Machine-learning estimates, not calculations

With ML-predicted HSE06, we obtain for the (Ni_Zn + I_O) complex in wurtzite ZnO in No. 186 an Eb for neutral defects (energy released on pairing) of 0.35 eV. Calculations on ruthenium diffusing interstitially in ZnS in No. 216 (zinc-blende, neutral charge state) with surrogate r2SCAN yield a migration barrier of 1 eV. With surrogate HSE06, we obtain for the (I_N + Hf_Ga) complex in α-GaN (remark: shallow levels aren't counted) a (+1/+3) CTL above the VBM of 2.33 eV. With estimated HSE06, we obtain for the (O_Te + In_Cd) complex in cubic CdTe an Eb for neutral defects (energy released on pairing) of 0.08 eV. Calculations on Te migration by the vacancy mechanism in SnO2 in P42/mnm (rutile, on O's site, paired with a vacancy of O, charge 0) with ML-predicted r2SCAN yield a migration barrier of 3.19 eV. Calculations on magnesium-vacancy-assisted migration of magnesium-site sodium in MgO in No. 225 (rock-salt, 3- charge state) with estimated r2SCAN yield a migration barrier of 2.04 eV. Calculations on the (Ni_i + Na_Al) complex in α-Al2O3 in No. 167 with ML-HSE06 yield an Eb for Fermi energy at the conduction band edge (energy released on pairing) of 0.21 eV. With ML-predicted HSE06, we obtain for the (Zr_Ga + Sc_Ga) complex in zincblende GaAs an Eb for neutral defects (energy released on pairing) of 0.03 eV.